# ML estimates for possibly hypothetical materials

Calculations on a Pb (111)/V2C (111) stack with ML-r2SCAN+rVV10 (remark: this method failed a lab check) yield a work of separation of 2.0 J/m². Calculations on the (100) surface of SnTa2O6 (space group C2/c) (from the bulk band edges) with ML-r²SCAN yield an ionization potential of 5.3 eV. With ML-r2SCAN+rVV10, we obtain for trigonal Li2SnTeO6(11-22) (space group P-31c) a surface energy of 1.2 J/m². With ML-r2SCAN+U, we obtain for monoclinic Ca2Nb(HPO4)2(PO4)·H2O (space group C2/c) a hole mass of 12 m_e. With ML-r2SCAN+rVV10, we obtain for bilayer HfTe3 (remark: this method failed a lab check) a work of separation of 0.38 J/m². Calculations on trigonal Sr3CaRe2N6 (space group P-3m1) (calculated at 300 K) with ML-r²SCAN yield an isotopically pure lattice thermal conductivity of 4 W/(m K). With ML-r²SCAN, we obtain for tetragonal SrZn2GaAl (space group I4mm) a plasma frequency of 6.1 eV. Calculations on Pnma LaYO3(100) on P4/nmm SnO(001) with ML-r2SCAN+rVV10 with HSE06 band edges yield a valence offset (film less substrate) of -2.7 eV. Calculations on monoclinic Hf4Sn2Ir3 (space group C2/m) with ML-r²SCAN yield an energy of formation of -0.7 eV per atom. Calculations on AgBe2AlTe4 (space group Pmn21) with ML-r2SCAN+rVV10 yield a mean electron mass of 0.5 electron masses. Calculations on C2/m In2Si2O7(110) on Pnma NaMgF3(001), fit 3 with ML-r2SCAN+rVV10 (remark: this method failed a lab check) yield a work of separation of 1.3 J/m². With ML-r²SCAN, we obtain for Sn3Te2IrAu3 (space group P213) an estimated band gap of 0.0 eV. Calculations on monoclinic Rh2Zn3PtSi4 (space group Pc) with ML-r²SCAN yield a plasma frequency of 3.8 eV. With ML-HSE, we obtain for 9R-cesium nickel fluoride an electronic permittivity of 2.4. With ML-r²SCAN, we obtain for tetragonal YCr2As2C(113) (space group P4/mmm) a work function of 4.1 eV. Calculations on the interface of Ba0.5Ca0.5ZrO3 with LaLuO3, pseudomorphic on PrScO3(001) with an ML model of a dielectric-dependent hybrid + spin-orbit coupling (remark: this method failed a lab check) yield a hole barrier from the first layer into the second of -1.0 eV. Calculations on orthorhombic strontium metaniobate (SrNb2O6) (space group Pbcn) with ML-HSE yield an estimated band gap of 5.5 eV. Calculations on CaNb2O4 (010) (Pbcm) on a LaTaO4 (001) (P21/c) substrate, fit 2 with ML-r2SCAN+rVV10 with HSE06 band edges yield a valence offset (film less substrate) of 4.4 eV. With ML-r²SCAN, we obtain for a solid solution of calcium in titanium at a temperature of 550 K a free energy of segregation to grain boundaries of -0.3 eV. With ML-HSE, we obtain for C11H16Cl4 (space group P21) an estimated band gap of 5.6 eV. Calculations on tetragonal LiZrPd (space group P4/nmm) with ML-r²SCAN yield a bulk modulus of 74 GPa. With ML-HSE06 + spin-orbit coupling, we obtain for Al0.0625Ga0.9375N/In0.0625Al0.9375N on Al0.1875Ga0.8125N(0001) (remark: this method failed a lab check) a hole barrier from the first layer into the second of 0.5 eV. Calculations on Si0.78Y0.15Ti0.04La0.03Ox glass with ML-r²SCAN (remark: a learned potential made the glass) yield an estimated gap with tail states of 3.9 eV. Calculations on Ca6AgIn3 (space group P21/m) with ML-r2SCAN, quasi-harmonic to first order yield a mean linear thermal expansion at 300 K by r2SCAN of 18 10⁻⁶/K.